Estimates, from a fitted model

For each compound: ML-estimated zero-frequency dielectric constant; ML-estimated highest phonon frequency [cm⁻¹]; ML-estimated forbidden gap [eV]
Dy2Tl2Cd3Tc2O13: 16.5 844 2.0
Y0.86Bi0.14PO4: 10.9 1097 5.5
europium chromium oxide (Eu2CrO6) (C2/c): 14.1 825 1.9
terbium bismuth oxide (TbBiO3): 29.3 610 2.8
rhodium bromide (RhBr3) (R-3): 6.6 245 1.5
scandium nickel niobium oxide (ScNi2NbO6) (R3): 17.0 771 2.8
Li3RbGeO4: 7.5 825 5.6
DyTiNbO6: 27.0 867 3.6